Estimated by a model fitted to DFT

compound, space group, case, theory, remark, result
hafnon (HfO4Si), -, Mg–C defect pair (Mg_Hf–C_O), estimated HSE, shallow levels aren't counted, (−/2−) double acceptor level above the valence band 3.94 eV
monoclinic HfO2, P21/c, S on O's site next to Y on Hf's site, ML-estimated HSE, shallow levels aren't counted, (+/−) transition level above the valence band 2.29 eV
rhombohedral AlLaO3, -, vacancy–In defect pair (V_La–In_Al), estimated HSE, shallow levels aren't counted, (2+/+) double donor level above the valence band 0.21 eV
A-type La2O3, -, I–Fe defect pair (I_O–Fe_La), surrogate HSE, shallow levels aren't counted, (3+/+) transition level above the valence band 0.96 eV
GaN, -, Re–F defect pair (Re_Ga–F_N), estimated HSE, shallow levels aren't counted, (3+/2+) triple donor level above the valence band 1.13 eV
molybdenite (MoS2), No. 194, Fe–Ge defect pair (Fe_i–Ge_Mo), estimated HSE, shallow levels aren't counted, (+/0) donor level above the valence band 0.08 eV
rutile (O2Ti), -, Sn–C defect pair (Sn_Ti–C_O), ML-estimated HSE, shallow levels aren't counted, (4+/2−) transition level above the valence band 2.6 eV
beta-N4Si3, -, Re–C defect pair (Re_Si–C_N), estimated HSE, shallow levels aren't counted, (2+/+) double donor level above the valence band 0.13 eV
bixbyite In2O3, No. 206, Li–S defect pair (Li_i–S_O), ML-estimated HSE, shallow levels aren't counted, (7+/5+) transition level above the valence band 0.4 eV
alpha-quartz O2Si, -, F–Li defect pair (F_i–Li_Si), estimated HSE, shallow levels aren't counted, (0/−) acceptor level above the valence band 2.59 eV
h-BN, No. 194, Na–Mn defect pair (Na_i–Mn_B), ML-estimated HSE, shallow levels aren't counted, (+/0) donor level above the valence band 1.99 eV
tetragonal SrTiO3, I4/mcm, "interstitial Cu next to interstitial vanadium (V, which isn't a vacancy)", ML-predicted HSE, shallow levels aren't counted, (3+/2+) triple donor level above the valence band 2.56 eV